Machine-learning estimates, not calculations

Crystal, Symmetry, Case, Theory, Remark, Result
ferroelectric orthorhombic HfO2, -, nearest-neighbor pair of a Si atom occupying a Hf site and Lu substituting for Hf, ML-predicted HSE06, -, defect-pair binding energy for Lu_Hf(-1) + Si_Hf(0) → Lu_Hf–Si_Hf(-1) 0.28 eV
monoclinic ZrO2, P21/c, complex of strontium replacing a zirconium atom and a Li_i interstitial, ML-predicted HSE06, -, fixed-charge binding energy (q = -1) 0.59 eV
wurtzite GaN, -, In-on-Ga substitution in the first coordination shell of the O_i defect, ML-estimated HSE06, -, binding energy (positive if they attract) (between neutral defects) -0.09 eV
4H-SiC, -, Si on the C site paired with a Li interstitial, ML-HSE06, -, binding energy evaluated at the conduction band's bottom 0.52 eV
sapphire (Al2O3), -, Ga_O substitutional defect next to Li at a site normally held by Al, ML-predicted HSE06, shallow levels aren't counted, ε(-1/-2) referenced to the valence band edge 4.87 eV